Calculated results with some random noise added

At the approximate HSE06 level, a vacant Ca site in the first coordination shell of a vacancy on the Ca sublattice in fluorite CaF2 (remark: the host may rearrange around v_Ca–v_Ca(-1); the host may rearrange around v_Ca(0)) shows a fixed-charge binding energy for v_Ca(-1) + v_Ca(0) → v_Ca–v_Ca(-1) of 1.38 eV.
According to approximate HSE06, F on the C site next to a C vacancy in 4H-SiC (P63mc) has a binding energy (positive if they attract) (Fermi level at the conduction band's bottom) of 1.91 eV.
According to approximate HSE06, C at an O site paired with a F atom at an interstitial site in monoclinic HfO2 (remark: the host may rearrange around C_O–F_i(-1); C_O–F_i can rearrange into a lower defect) has a -1/-3 charge-state transition energy above the VBM of 3.6 eV.
According to approximate r2SCAN, La on interstitial sites carrying total charge +3 in cuprite Cu2O (remark: The lowest form's or the saddle's largest moves, in the smaller cell and then in HSE06, add up to over 0.8 Å, so HSE06's value is less sure) has an energy barrier for diffusion (excluding formation) (in all three dimensions) of 0.77 eV.
According to approximate HSE06, C on the Si sublattice next to an extra F atom between lattice sites in α-quartz SiO2 (remark: C_Si–F_i(+1) can rearrange into a lower defect; C_Si–F_i can rearrange into a lower defect; F_i(+1) can rearrange into a lower defect; F_i can rearrange into a lower defect) has a defect-pair binding energy for C_Si(0) + F_i(+1) → C_Si–F_i(+1) of 1.61 eV.
According to approximate HSE06, a complex of Cl in place of one O atom and a N atom occupying an O site in α-Al2O3 (R-3c) (remark: Cl_O–N_O(+4) may not be converged; the host may rearrange around Cl_O–N_O(+4)) has a transition level above valence band (+4/+2) of 0.76 eV.
At the approximate r2SCAN level, Mn_Ti with a neighbouring V_Ti in TiSi2 (C54) shows an activation energy for migration (along [0 1 1]) of 4.33 eV.
At the approximate HSE06 level, Y at a site normally held by Hf immediately neighbouring substitutional Ga on the Hf site in HfZrO4 (Pc) (an ordered alloy) (remark: the host may rearrange around Ga_Hf–Y_Hf(+2); the host may rearrange around Ga_Hf(+1); the host may rearrange around Y_Hf(+1)) shows a binding energy when E_F lies at the host's own trapped hole's level of 1.27 eV.
At the approximate HSE06 level, a nearest-neighbor pair of a P_S substitution and a P atom occupying a S site in molybdenite (MoS2) (P63/mmc) (remark: P_S–P_S(0) has its parts in two layers) shows a binding energy (positive if they attract) (P_S(-1) + P_S(-1) + 2 h⁺ → P_S–P_S(0)) of 0.66 eV.
According to approximate HSE06, F on O's site next to F on O's site in zircon, ZrSiO4 (remark: the host may rearrange around F_O–F_O(-1)) has a E(-1/-2) − E_VBM of 6.02 eV.
According to approximate HSE06, the nearest-neighbour configuration of Ti occupying one Si site and the Mg_Si substitutional defect in β-Si3N4 has a neutral binding energy of -0.13 eV.
According to approximate HSE06, the F_O-Ti_Mg pair in rock-salt MgO has a transition level above valence band (+3/+2) of 2.53 eV.
According to approximate HSE06, Ta at a site normally held by W next to the V_W defect in 2H-WSe2 (P63/mmc) (remark: Ta_W–v_W(-3) may not be converged) has a (-2/-3) level measured from the valence band maximum of 2.07 eV.
At the approximate HSE06 level, the first-neighbour pair formed by In occupying one Ga site and the B_Ga substitutional defect in zinc-blende GaAs shows a binding energy in the neutral charge state of 0.12 eV.
According to approximate HSE06, substitutional Sn on the Si sublattice beside As on the Si site in c-Si has a binding energy with pair and constituents neutral of 0.14 eV.
At the approximate HSE06 level, a nearest-neighbor pair of a Si atom occupying a Zr site and substitutional Nb on the Zr sublattice in monoclinic ZrO2 shows a (+2/+1) level measured from the valence band maximum of 0.54 eV.
According to approximate HSE06, Hf substituting for Al with interstitial N as its nearest neighbour in wurtzite AlN has a complex binding energy for total charge -2 of 3.3 eV.
According to approximate HSE06, the 1NN complex of Mg substituting for Ga with the H_i defect in β-Ga2O3 has a binding energy of the +1 complex of 0.74 eV.
According to approximate HSE06, one Te atom in place of a host P atom next to Si occupying one Ga site in 3C-GaP has a binding energy of the neutral pair of 0.57 eV.
At the approximate r2SCAN level, Ge(i), q = 0 in hafnon, HfSiO4 (remark: The lowest form's or the saddle's largest moves, in the smaller cell and then in HSE06, add up to over 0.8 Å, so HSE06's value is less sure) shows a migration energy (along [0 0 1]) of 0.54 eV.
At the approximate HSE06 level, the nearest-neighbour pair of the S-on-N substitution and substitutional O on the N site in wurtzite GaN shows a binding energy (positive if they attract) (Fermi level at the conduction band's bottom) of 0.07 eV.
According to approximate r2SCAN, Ga in interstitial configuration in charge state +1 in Y3Al5O12 (Ia-3d) (garnet) has a migration barrier (in all three dimensions) of 0.44 eV.
According to approximate HSE06, the N_O-Y_La complex in hexagonal La2O3 (remark: the host may rearrange around N_O–Y_La(+3); the host may rearrange around N_O–Y_La(+2)) has a transition level above valence band (+3/+2) of 1.41 eV.
At the approximate HSE06 level, N on O's site next to Na on Zn's site in wurtzite ZnO shows a E_C − ε(+2/-1) of 1.44 eV.